# ML estimates for materials that may not exist (not calculations)

Calculations on a (100)-oriented surface of NbVNi in Imma with ML-r²SCAN yield a surface energy of 2.8 J/m2.
With ML-r2SCAN+rVV10 with HSE06 band edges, we obtain for Fe3Si(111) (Fm-3m) on a NaH(100) (Fm-3m) substrate (remark: this method failed a lab check) a φBn of 1.2 eV.
With ML-r²SCAN, we obtain for CsLiGd2Te4 in R3 a modulus of rigidity (G) of 16 GPa.
Calculations on a (100)-oriented surface of HoAuAl in Pnma with ML-r²SCAN yield a vacuum work function of 2.7 eV.
With ML-r2SCAN+rVV10, we obtain for a GaSb(110) (F-43m)/Ba3MgNb2O9(01-11) (P-3m1) stack (remark: this method failed a lab check) a work of separation of 0.5 J/m2.
Calculations on S vacancy migration in CuBSeS in I212121 (ion charge: -2, path: the easiest) with ML-r2SCAN on a learned potential's paths yield an E_mig of 1.3 eV.
Calculations on GaP/In0.875Al0.125P on GaAs(110) with ML-HSE06 + spin-orbit coupling (remark: this method failed a lab check) yield a conduction-band offset (second layer minus the first layer) of -0.1 eV.
Calculations on Ca4Ge4O11 in Pmc21 with ML-r²SCAN yield an estimated bandgap of 2.2 eV.